Learned estimates of DFT results for possibly hypothetical materials (not first-principles results):

formula; theory; Ec − EF at the interface [eV]
K (110) in contact with YAlO3 (001); ML-r2SCAN+rVV10 with HSE06 band edges; 2.45